ML-r2SCAN+U gives Co3As4O6F6 in R3 a hole mass of 20.6 m0.
ML-r2SCAN+rVV10 predicts that amorphous Sn0.74In0.16Ga0.07Zn0.03Ox (remark: a learned potential made the glass) has a Young's modulus E of 126 GPa.
ML-r2SCAN gives PtV8AlTiC6 in Cmcm an E_f of -0.65 eV atom⁻¹.
ML-r2SCAN+rVV10 predicts that Al(110) [Fm-3m] on a TeO3(11-20) [R-3c] substrate (remark: this method failed a lab check) has a work of interfacial separation of 6.14 J/m^2.
ML-HSE06 predicts that a phosphorus-on-selenium antisite in Al3AgP2Se2 in P-4m2 (remark: further charges may be stable) has a donor level (0/1+) above Ev of 0.12 eV.
ML-r2SCAN+rVV10 gives PHF4 in P21/c (remark: without LO-TO splitting) a highest-frequency Γ mode without LO–TO splitting of 2458 cm⁻¹.
ML-r2SCAN gives the (10-10) surface of BaBPO5 in P3221 (from the bulk band edges) an ionization potential (IP) of 7.24 eV.
ML-r2SCAN predicts that ScNi2 on Si(111), with segregated Te has an interfacial energy γ of -0.08 J/m^2.
ML-r2SCAN predicts that Zr2HfCs6O9 in R-3m has a K0 of 49.6 GPa.
ML-r2SCAN+rVV10 with HSE06 band edges gives Cu2ZnGeSe4(001) [I-42m] with a MgAs4(101) [P41212] overlayer a ΔEv (MgAs4 relative to Cu2ZnGeSe4) of -0.07 eV.
ML-r2SCAN+rVV10 with HSE06 band edges predicts that single-layer MoSi2N4 in contact with Re(0001) (remark: this method failed a lab check) has a barrier height ΦBn of 0.29 eV.
ML-r2SCAN+rVV10 gives the (010) surface of Al2AuW3Y2 in Pmmm a specific surface energy of 1.93 J/m^2.
ML-r2SCAN+D3 predicts that amorphous Ge0.45S0.42Si0.13 (remark: a learned potential made the glass) has a per-atom formation energy of -0.20 eV atom⁻¹.
ML-r2SCAN+rVV10 predicts that C(0001) [P63/mmc] on an Y2MoO6(010) [C2/c] substrate (remark: this method failed a lab check) has a work of interfacial separation of 0.30 J/m^2.
ML-r2SCAN+rVV10 with HSE06 band edges predicts that monolayer BiOBr on Al(111) (remark: this method failed a lab check) has a barrier height ΦBn of -0.36 eV.
ML-r2SCAN+rVV10 predicts that the (01-15) surface of GeP2Se4 in R-3m (from the bulk band edges) has an ionization potential (IP) of 4.90 eV.
ML-r2SCANh predicts that Lu2Li4SiGeP3N3 in C2/m has a clamped-ion dielectric permittivity ε(∞) of 7.15.
ML-r2SCAN with HSE06's shift predicts that amorphous Si65Y14N13Na8 oxide (remark: a learned potential made the glass; this method failed a lab check) has a predicted Tauc gap of 5.91 eV.
ML-r2SCANh gives Cd2SrO3 in Cmc21 a clamped-ion dielectric permittivity ε(∞) of 3.82.
ML-r2SCAN predicts that VPa2Rb2KI18 in P-1 has an electronic dielectric permittivity εel (r2SCAN meta-GGA) of 5.64.
ML-HSEsol gives In15Ag16ScSe16S16 in C2 an E_f of -0.57 eV atom⁻¹.
ML-r2SCAN with HSE06 band edges predicts that a titanium atom occupying a zinc lattice site in ZnMg5O6 in C2/m (remark: further charges may be stable) has a donor level (0/1+) above Ev of 4.38 eV.
ML-r2SCANh gives Hf15TiO32 in R3m an εs of 22.8.
ML-HSE06 predicts that C4H8CrO5 in R3 has a clamped-ion dielectric permittivity ε(∞) of 2.38.
ML-r2SCAN gives Au5Ru3Al2Mg5 in P-1 an E_f of -0.41 eV atom⁻¹.
ML-r2SCAN+rVV10 gives RuMoNi2Ti2Hf2 in R3m a predicted band gap of 0.00 eV.
ML-r2SCAN with HSE06 band edges predicts that Al on Ge's site in BaMg2GeS4 in P3121 (in the growth that favours it most) (remark: further charges may be stable) has a formation energy ΔEf with the Fermi level at the center of the bandgap of 1.02 eV.
ML-r2SCAN+U predicts that the (100) surface of sodalite-type Al6Ca4O13 has an ionization potential (IP) of 4.88 eV.
ML-r2SCAN+rVV10 predicts that CrB(010) [Cmcm] on an Y2C3(100) [I-43d] substrate (remark: this method failed a lab check) has a work of interfacial separation of 2.98 J/m^2.
ML-r2SCAN+rVV10 predicts that a neutral bromine vacancy in AuLa4Br3 in R-3m (Br-rich) has a defect formation energy of 3.70 eV.
ML-r2SCAN+D4 gives CrO4S in Pnma an E_f of -1.69 eV atom⁻¹.
ML-r2SCAN gives RhCo3Fe21V6Th6 in P21/m an E_f of -0.06 eV atom⁻¹.